Surrogate-model predictions (not calculations).

We ran ML-HSE06 with spin–orbit coupling on the InP<sub>0.5625</sub>As<sub>0.4375</sub>/AlSb<sub>0.6875</sub>As<sub>0.3125</sub> interface grown on InP(001) (remark: this method failed a lab check) and found that its electron barrier from InAs<sub>0.4375</sub>P<sub>0.5625</sub> into AlAs<sub>0.3125</sub>Sb<sub>0.6875</sub> is 0.81 eV. When BaRaB<sub>4</sub>O<sub>8</sub> (I-43m) is calculated with ML-r2SCAN meta-GGA, the effective mass of holes is 5.2 m_e. When Cl on Se's site in AgInSe2 (I-42d) (in the growth that favours it most) is calculated with ML-r²SCAN+rVV10 with HSE06 band edges (remark: further charges may be stable), the defect formation energy at mid-gap is 0.56 eV. We ran ML-r2SCAN meta-GGA on Zr<sub>19</sub>Se<sub>18</sub>O (P-6) and found that its incompressibility is 122 GPa. We ran ML-r2SCAN meta-GGA on TiVPt<sub>2</sub> (P-6) and found that its unscreened plasma frequency is 2.58 eV. We ran ML-r²SCAN+rVV10 with HSE06 band edges on rhombohedral Ga<sub>2</sub>O<sub>3</sub> (0001)/Ho<sub>2</sub>O<sub>2</sub>Se (01-11) (remark: 4f levels left out) and found that its hole barrier from Ga<sub>2</sub>O<sub>3</sub> into Ho<sub>2</sub>O<sub>2</sub>Se is -2.73 eV. When Cs<sub>8</sub>Pb<sub>7</sub>ZnO<sub>12</sub> (R3) is calculated with ML-r²SCAN+rVV10, the formation enthalpy is -1.42 eV/atom. We ran ML-HSE06 with spin–orbit coupling on the Cd<sub>0.5</sub>Hg<sub>0.5</sub>Te/MgTe interface grown on Zn<sub>0.1875</sub>Cd<sub>0.8125</sub>Te(001) (remark: this method failed a lab check) and found that its electron barrier from Hg<sub>0.5</sub>Cd<sub>0.5</sub>Te into MgTe is 1.58 eV.